Machine-learning estimates, not calculations

ML-predicted HSE gives the tantalum–chlorine complex (Ta_Ga–Cl_i) in wurtzite gallium mononitride a complex binding energy ((Ta_Ga–Cl_i) (q = 0) from Ta_Ga (q = +1) + Cl_i (q = -1), positive = bound) of 1.25 eV. estimated HSE predicts that the aluminum–cobalt complex (Al_B–Co_i) in boron nitride (space group F-43m, cubic) has a complex binding energy (Fermi level at the conduction band minimum, positive = bound) of 0.81 eV. estimated HSE predicts that the beryllium–lithium complex (Be_i–Li_i) in zinc-blende gallium monophosphide has a complex binding energy ((Be_i–Li_i) (q = +3) from Be_i (q = +2) + Li_i (q = +1), positive = bound) of -0.68 eV. ML-estimated HSE gives the phosphorus–tantalum complex (P_O–Ta_Hf) in o-hafnium(IV) oxide (space group Pca2_1, orthorhombic) (remark: shallow levels aren't counted) a (+2/+4) charge transition level above the VBM of 2.2 eV. ML-estimated HSE predicts that the gallium–nitrogen complex (Ga_i–N_i) in β-gallium sesquioxide has a complex binding energy ((Ga_i–N_i) (q = 0) from Ga_i (q = +1) + N_i (q = -1), positive = bound) of 1.45 eV. ML-HSE gives a complex of a substitutional zinc impurity at the silicon site and interstitial vanadium in low quartz (silicon(IV) oxide) (remark: shallow levels aren't counted) a (-1/0) charge transition level above the VBM of 3.91 eV. surrogate HSE predicts that the beryllium–titanium complex (Be_C–Ti_Si) in 4H-carborundum (space group P6_3mc, hexagonal) has a complex binding energy (neutral defects, positive = bound) of 0.86 eV. ML-HSE predicts that B on Al's site next to C on O's site in alpha-Al2O3 (space group R-3c) (remark: shallow levels aren't counted) has a (+2/+3) charge transition level above the VBM of 2.42 eV. estimated HSE predicts that the sodium–oxygen complex (Na_Si–O_i) in beta-trisilicon tetranitride (space group P6_3/m, hexagonal) (remark: shallow levels aren't counted) has a (-1/0) charge transition level below the CBM of 4.59 eV. ML-HSE predicts that the nitrogen–chlorine complex (N_As–Cl_i) in cubic gallium monoarsenide has a complex binding energy (Fermi level at the conduction band minimum, positive = bound) of 0.65 eV. ML-predicted HSE predicts that the magnesium–manganese complex (Mg_Ge–Mn_Ge) in rutile germanium(IV) oxide (space group P4_2/mnm, tetragonal) has a complex binding energy ((Mg_Ge–Mn_Ge) (q = -3) from Mg_Ge (q = -2) + Mn_Ge (q = -1), positive = bound) of -0.78 eV. ML-estimated HSE gives La on Zr's site next to interstitial Cu in HfZrO4 (space group Pc) (an ordered alloy) a complex binding energy ((La_Zr–Cu_i) (q = -2) from La_Zr (q = -1) + Cu_i (q = -1), positive = bound) of 0.31 eV. estimated HSE predicts that the yttrium–hydrogen complex (Y_Zn–H_i) in wurtzite zinc monoxide (remark: shallow levels aren't counted) has a (0/+2) charge transition level above the VBM of 2.45 eV. surrogate HSE predicts that the cobalt–manganese complex (Co_i–Mn_i) in cubic diamond (carbon) has a complex binding energy ((Co_i–Mn_i) (q = +2) from Co_i (q = +1) + Mn_i (q = +1), positive = bound) of -0.05 eV. ML-predicted HSE gives the fluorine–chlorine complex (F_S–Cl_i) in 2H-tungsten(IV) sulfide a complex binding energy (neutral defects, positive = bound) of 1.29 eV. ML-estimated HSE predicts that the beryllium–potassium complex (Be_In–K_i) in cubic indium monophosphide (space group F-43m, cubic) has a complex binding energy (Fermi level in the middle of the gap, positive = bound) of 0.45 eV. ML-HSE predicts that C on Se's site next to Nb on W's site in 2H-WSe2 (space group P63/mmc) has a complex binding energy ((C_Se–Nb_W) (q = -2) from C_Se (q = -1) + Nb_W (q = -1), positive = bound) of -0.65 eV. ML-HSE gives lanthanum interstitial migration in ordered zinc-blende Si0.5Ge0.5 (space group F-43m, cubic) (triply positive) a migration barrier of 1.56 eV. estimated HSE gives the selenium–vacancy complex (Se_O–Vac_Zn) in indium gallium zinc oxide (space group P2/m, monoclinic) (ordered alloy) (remark: shallow levels aren't counted) a (0/+2) charge transition level above the VBM of 1.59 eV. ML-HSE predicts that the boron–arsenic complex (B_Ga–As_i) in CuAu-I ordered In0.5Ga0.5As (space group P-4m2, tetragonal) (ordered alloy) has a complex binding energy ((B_Ga–As_i) (q = +1) from B_Ga (q = 0) + As_i (q = +1), positive = bound) of 0.66 eV. surrogate HSE predicts that the carbon–tungsten complex (C_Si–W_Si) in diamond cubic elemental silicon (remark: shallow levels aren't counted) has a (0/+1) charge transition level above the VBM of 0.58 eV. ML-HSE predicts that the phosphorus–tin complex (P_N–Sn_Al) in wurtzite aluminium nitride (space group P6_3mc, hexagonal) has a complex binding energy ((P_N–Sn_Al) (q = -1) from P_N (q = 0) + Sn_Al (q = -1), positive = bound) of 0.64 eV. surrogate HSE predicts that tantalum interstitial migration in zinc-blende boron monoarsenide (space group F-43m, cubic) (doubly positive) has a migration barrier of 2.87 eV. ML-predicted r²SCAN predicts that tantalum interstitial migration in tetragonal zirconium(IV) oxide (space group P4_2/nmc, tetragonal) (net charge +4) has a migration barrier of 2.44 eV. estimated HSE gives the chlorine–manganese complex (Cl_i–Mn_i) in A-type lanthanum sesquioxide (remark: shallow levels aren't counted) a (-2/-1) charge transition level above the VBM of 4.51 eV. ML-estimated HSE gives a complex of a vacant oxygen site and a rhenium dopant on a tin site in rutile SnO₂ (space group P4₂/mnm) a complex binding energy ((Re_Sn–Vac_O) (q = +1) from Re_Sn (q = +1) + Vac_O (q = 0), positive = bound) of 0.39 eV. estimated HSE gives lanthanum interstitial migration in zinc-blende cadmium(II) telluride (space group F-43m, cubic) (triply positive) a migration barrier of 1.15 eV. ML-estimated HSE gives the rhenium–hydrogen complex (Re_In–H_i) in bixbyite diindium trioxide (remark: shallow levels aren't counted) a (+3/+4) charge transition level below the CBM of 1.06 eV. ML-estimated r²SCAN gives bismuth interstitial migration in rutile titanium(IV) oxide (space group P4_2/mnm, tetragonal) (triply positive) a migration barrier of 1.68 eV. ML-predicted r²SCAN gives B migration by the vacancy mechanism in NiSi2 (space group Fm-3m) (fluorite-type, on Ni's site, paired with a vacancy of Ni) a migration barrier of 2.74 eV. ML-estimated HSE gives the iron–sodium complex (Fe_i–Na_i) in wurtzite beryllium monoxide a complex binding energy (Fermi level at the valence band maximum, positive = bound) of -1.79 eV. surrogate HSE gives the titanium–chlorine complex (Ti_Mo–Cl_i) in 2H-moly disulfide a complex binding energy ((Ti_Mo–Cl_i) (q = 0) from Ti_Mo (q = -1) + Cl_i (q = +1), positive = bound) of 1.15 eV.